Estimates, from a fitted model

# ML-estimated forbidden gap [eV]; ML-estimated volume per atom [Å³]; ML-estimated compression modulus [GPa]
Sr0.99Ba0.01ZrN2: 1.60 14.53 155
HoMo2NaSe8: 1.23 25.5 33.6
Rb5SnP3: 1.10 35.0 19.6
KHg2InSe4 (space group I-42m): 1.82 28.9 23.6
BiSBr0.92Cl0.08: 1.90 26.6 27.0
SrTi3B2O10: 3.30 11.18 125
Gd1.95Yb0.05MnCaO6: 2.33 12.21 156
CaSP2O7: 6.85 13.64 42.0